Within ML-r2SCAN, GdInV2O8 [No. 164] is found to have an electron effective mass of 2.7 m_e.

CBrF3 [No. 64] was studied in ML-r2SCAN+rVV10, where its electron effective mass equals 4 m_e.

Within ML-r2SCAN+rVV10, Cs2Ti2Se5 [No. 15] is found to have an electron effective mass of 2.4 m_e.

O14H22As2Ti [No. 63] was studied in ML-r2SCAN+rVV10, where its electron effective mass equals 18 m_e.

Within ML-r2SCAN, Rb4LaBi(IO3)10 [No. 5] is found to have an electron effective mass of 3 m_e.

Mg2CrO4 [No. 33] was studied in ML-r2SCAN+U, where its electron effective mass equals 11 m_e.

Ga2Si4GeCN10 [No. 8] was studied in ML-r2SCAN, where its electron effective mass equals 0.6 m_e.

Within ML-r2SCAN, Li2Cu(CO3)2 [No. 14] is found to have an electron effective mass of 18 m_e.

NaAlGe2O6 [Cc] was studied in ML-r2SCAN+rVV10, where its electron effective mass equals 0.4 m_e.

Within ML-r2SCAN, AgAsO2F2 [No. 10] is found to have an electron effective mass of 0.4 m_e.

Within ML-r2SCAN, BaSrIn4F16 [No. 12] is found to have an electron effective mass of 0.6 m_e.

KTl2YCl6 [R3m] was studied in ML-r2SCAN+rVV10, where its electron effective mass equals 1.4 m_e.

Within ML-r2SCAN, Rb3Ga2(PO4)3 [Pna21] is found to have an electron effective mass of 0.5 m_e.

Within ML-r2SCAN+rVV10, CsNaLiAs [No. 11] is found to have an electron effective mass of 0.20 m_e.

Within ML-r2SCAN+rVV10, C8H14CdAs4O8 [No. 14] is found to have an electron effective mass of 2.5 m_e.

Within ML-r2SCAN+rVV10, MgGe3SbSe4S2 [No. 2] is found to have an electron effective mass of 0.5 m_e.

Within ML-r2SCAN, LaCeAsO2 [No. 107] is found to have an electron effective mass of 13 m_e.

Within ML-r2SCAN, KMg2IO6 [Pnnm] is found to have an electron effective mass of 0.6 m_e.

Within ML-r2SCAN+rVV10, Be10Al3In2Sb5Te10 [Cc] is found to have an electron effective mass of 0.6 m_e.

Sr2SBr2 [No. 166] was studied in ML-r2SCAN+rVV10, where its electron effective mass equals 0.7 m_e.

Within ML-r2SCAN+U, MnCo2F8 [No. 15] is found to have an electron effective mass of 17 m_e.

Within ML-r2SCAN+rVV10, N16H10 [No. 14] is found to have an electron effective mass of 8 m_e.

PuICl3 [No. 12] was studied in ML-r2SCAN+rVV10, where its electron effective mass equals 11 m_e.

Within ML-r2SCAN+rVV10, C6H12CaO12Zn [C2/c] is found to have an electron effective mass of 6 m_e.

Sr3Al2N4 [No. 12] was studied in ML-r2SCAN, where its electron effective mass equals 0.4 m_e.

Mn2InAlO6 [No. 1] was studied in ML-r2SCAN+U, where its electron effective mass equals 1.8 m_e.

Within ML-r2SCAN, Sc3O3(AsO4) [No. 160] is found to have an electron effective mass of 2.3 m_e.

Within ML-HSE06 with spin-orbit coupling where it matters, over all directions, Li2Ga3Ag4Bi3Se12 [No. 7] is found to have an electron effective mass of 0.5 m_e.

Within ML-r2SCAN, ScBiRhPbF11 [No. 15] is found to have an electron effective mass of 3 m_e.

Within ML-HSE06 with spin-orbit coupling where it matters, over all directions, In7AlO12 [P-1] is found to have an electron effective mass of 0.25 m_e.

Within ML-r2SCAN+rVV10, Sr5SeS4 [No. 71] is found to have an electron effective mass of 0.4 m_e.

NaGa(NH2)4 [No. 14] was studied in ML-r2SCAN+rVV10, where its electron effective mass equals 0.5 m_e.